Values estimated by a neural network for real and hypothetical materials (not simulated directly).

With ML-r²SCAN, we obtain for Al7YO12 [Amm2] an electron polaron mass of 0.73 m_0.

With ML-r2SCAN+rVV10 and r2SCAN, we obtain for ThW2Se4S2 [P3m1] an electron polaron mass of 0.77 m_0.

Calculations on FeB9SbAs3Se7 [Pm] with ML-r²SCAN yield an electron polaron mass of 0.92 m_0.

Calculations on Ba2B2O5 (barium pyroborate) [P21/c] with ML-r²SCAN yield an electron polaron mass of 1.06 m_0.

With ML-r²SCAN, we obtain for Gd3Na4Si3O12Cl [Imm2] an electron polaron mass of 6.1 m_0.

With ML-r²SCAN, we obtain for BeS (beryllium sulphide) [F-43m] an electron polaron mass of 0.393 m_0.

With ML-r²SCAN, we obtain for Zn2Sb2O7 [Fd-3m] an electron polaron mass of 0.308 m_0.

With ML-r²SCAN, we obtain for Sr3GeO [Pnma] an electron polaron mass of 0.204 m_0.

Calculations on Co3Mg2O8 [C2/m] with ML-r2SCAN+U yield an electron polaron mass of 4.7 m_0.

With ML-r2SCAN+rVV10 and r2SCAN, we obtain for TiNaCsSe3 [Cmcm] an electron polaron mass of 1.69 m_0.

Calculations on CuC5N2H5I [P-1] with ML-r2SCAN+rVV10 and r2SCAN yield an electron polaron mass of 3.85 m_0.

Calculations on Ca2Nb2O7 (calcium pyroniobate) [C2/m] with ML-r²SCAN yield an electron polaron mass of 9.9 m_0.

With ML-r²SCAN, we obtain for Ga2Cs2Si3O10 [Fdd2] an electron polaron mass of 1.00 m_0.

Calculations on SrY2O4 (strontium yttrate) [C2/m] with ML-r2SCAN+rVV10 and r2SCAN yield an electron polaron mass of 1.43 m_0.

Calculations on TaBe2N3 [Cmc21] with ML-r²SCAN yield an electron polaron mass of 1.00 m_0.

Calculations on Y3PO7 [C2221] with ML-r²SCAN yield an electron polaron mass of 1.60 m_0.

Calculations on SmIrSe3 [Pnma] with ML-r²SCAN yield an electron polaron mass of 0.77 m_0.

With ML-r2SCAN+rVV10 and r2SCAN, we obtain for Bi2BaO4 [R-3m] an electron polaron mass of 3.65 m_0.

With ML-r²SCAN, we obtain for TmCuSe2 [Pnma] an electron polaron mass of 0.96 m_0.

Calculations on Al2Cd3Se6 [P-1] with ML-r²SCAN yield an electron polaron mass of 0.207 m_0.

Calculations on NaAuS [P-1] with ML-r2SCAN+rVV10 and r2SCAN yield an electron polaron mass of 0.57 m_0.

With ML-r²SCAN, we obtain for SrCGeO5 [P1] an electron polaron mass of 1.12 m_0.

Calculations on Nb2AcRb3O8 [C2/m] with ML-r²SCAN yield an electron polaron mass of 1.24 m_0.

With ML-r²SCAN, we obtain for AlVO4 (aluminum orthovanadate) [P3121] an electron polaron mass of 13.3 m_0.